Estimates for ideal, clean interfaces

## Fm-3m Fe3Si(100) on Fm-3m GdSb(100)
ML-r2SCAN+rVV10 results
work of separation: 2.7 J/m²

## V3B4(110) (Immm)/ScAl3(100) (Pm-3m) junction
ML-r2SCAN+rVV10 results
work of separation: 3.2 J/m²

## P42/n Nb3Si(100) on I41/a CaMoO4(001)
ML-r2SCAN+rVV10 results
remark: this method failed a lab check: work of separation
work of separation: 1.8 J/m²

## I-4 Cu2ZnGeTe4(100) on P63/mmc InGaO3(11-20)
ML-r2SCAN+rVV10 results
work of separation: 0.6 J/m²

## Ru7B3(11-20) (P63mc)/RuSi(110) (P213) junction
ML-r2SCAN+rVV10 results
remark: this method failed a lab check: work of separation
work of separation: 4.7 J/m²

## GaN(10-10) (P63mc)/GaF3(01-12) (R-3c) junction
ML-r2SCAN+rVV10 results
work of separation: 1.1 J/m²

## Fm-3m Al(111) on P21 HfZrO4(001) [ferroelectric hafnia (100)]
ML-r2SCAN+rVV10 results
remark: this method failed a lab check: work of separation
work of separation: 1.2 J/m²

## W(110) (Im-3m)/SrTe(100) (Fm-3m) junction
ML-r2SCAN+rVV10 results
remark: this method failed a lab check: work of separation
work of separation: 1.2 J/m²

## KF(100) (Fm-3m)/SrSiO3(100) (C2/c) junction
ML-r2SCAN+rVV10 results
work of separation: 0.5 J/m²

## NbAu2(10-11) (P6/mmm)/Au(110) (Fm-3m) junction
ML-r2SCAN+rVV10 results
work of separation: 2.7 J/m²

## Fm-3m Xe(111) on Fm-3m BaF2(111)
ML-r2SCAN+rVV10 results
work of separation: 0.2 J/m²

## Ba4As2O(001) (I4/mmm)/SiO2(100) (I-42d) junction
ML-r2SCAN+rVV10 results
work of separation: 1.2 J/m²